compound, method, remark, estimated Tauc gap [eV]
amorphous Ti42Nb31Si27 oxide, ML-r2SCAN with HSE06's shift, a learned potential made the glass; this method failed a lab check, 4.27